Cu2SiPtS5 (Cc)
functional: an ML model of a calculation of effective masses (r²SCAN on HSE06+D3's structure, without spin-orbit coupling)
⟨m_h*⟩: 1.1 mₑ

LiNi2AtO6 (#146)
functional: ML-r²SCAN+U
effective mass of holes: 8 mₑ

Sr2La2CoMo2O12 (R-3m)
functional: ML-r²SCAN+U
effective mass of holes: 4 mₑ

Cs3Na3Y2Bi2Sb2 (#2), carriers: holes
functional: ML-HSE06 with spin-orbit coupling where it matters, averaged at 300 K, over all directions
avg. m_h* at the HSE06 level: 1.0 mₑ

Na2MnUSe4 (P1)
functional: ML-r²SCAN
effective mass of holes: 4 mₑ

Fe10BH6O19 (#162)
functional: ML-r²SCAN+U
effective mass of holes: 5 mₑ

Zn2Cr2O7 (Cm)
functional: ML-r²SCAN+U
effective mass of holes: 4 mₑ

Ba3SiTe3 (#2)
functional: ML-r²SCAN+rVV10
effective mass of holes: 2.1 mₑ

BaTeO3 (#4)
functional: ML-r²SCAN
effective mass of holes: 5 mₑ

RbPbScCl6 (#5)
functional: ML-r²SCAN+rVV10
effective mass of holes: 11 mₑ

CoSn(PO4)2 (P21/m)
functional: ML-r²SCAN+U
effective mass of holes: 12 mₑ

Sr2LuNbO6 (#2)
functional: ML-r²SCAN, averaged at 300 K, over all directions
⟨m_h*⟩: 4 mₑ

Si9H4OF4 (P1)
functional: ML-r²SCAN+rVV10
effective mass of holes: 1.0 mₑ

KInIBr3 (P1)
functional: ML-r²SCAN+rVV10
effective mass of holes: 2.5 mₑ

CaMo3O10 (#14)
functional: ML-r²SCAN
effective mass of holes: 5 mₑ

AgHoS2 (#11)
functional: ML-r²SCAN
effective mass of holes: 0.7 mₑ

CdInSe4 (#15)
functional: ML-r²SCAN+rVV10
effective mass of holes: 1.5 mₑ

FrTlCdBr6 (#149)
functional: ML-r²SCAN+rVV10
effective mass of holes: 6 mₑ

Ge16H18O3 (#4)
functional: ML-r²SCAN+rVV10
effective mass of holes: 1.9 mₑ

NpHS2 (#160)
functional: ML-r²SCAN+rVV10
effective mass of holes: 5 mₑ

C8H16Cl2S2Se (#15)
functional: ML-r²SCAN+rVV10
effective mass of holes: 8 mₑ

Ga4TiSi2O9F6 (Cmcm)
functional: ML-r²SCAN
effective mass of holes: 2.4 mₑ

LaGa28Al3O48 (#1)
functional: ML-r²SCAN
effective mass of holes: 8 mₑ

Cs8K3NaLu4P8 (P3)
functional: ML-r²SCAN+rVV10
effective mass of holes: 2.9 mₑ

Er3NS3 (Pnma)
functional: ML-r²SCAN
effective mass of holes: 1.1 mₑ

RbLuF4 (#14)
functional: ML-r²SCAN
effective mass of holes: 16 mₑ

Ca3GaN3 (#176)
functional: ML-r²SCAN
effective mass of holes: 1.9 mₑ

K4Mg2InAgCl11 (#154)
functional: ML-r²SCAN+rVV10
effective mass of holes: 6 mₑ

Cs2Cd2O3 (#12)
functional: ML-r²SCAN+rVV10
effective mass of holes: 2.1 mₑ

Ra2NpF8 (#12)
functional: ML-r²SCAN
effective mass of holes: 48 mₑ

Ba2FeSi2S8 (#100)
functional: ML-r²SCAN+U
effective mass of holes: 4 mₑ

ZnInGeN3 (P21)
functional: ML-r²SCAN
effective mass of holes: 1.3 mₑ